Estimates for ideal, clean interfaces

When Tl (0001)/Ru (10-10) is calculated with estimated r2SCAN+rVV10, the ideal work of separation (W_sep) is 2.56 J/m².